# Properties predicted by machine learning for possibly hypothetical materials

Calculations on Ba2CaGe2O7 (space group P-42_1m) with ML-r2SCAN meta-GGA yield an isotope-pure κ_ph at T = 300 K, averaged over directions (BTE, r2SCAN) of 1.64 W/mK.

With ML-r2SCAN meta-GGA, we obtain for Tl2Ba2Pb2Cd3Ge4S16 (space group I-42d) an isotope-pure κ_ph at T = 300 K, averaged over directions (BTE, r2SCAN) of 0.37 W/mK.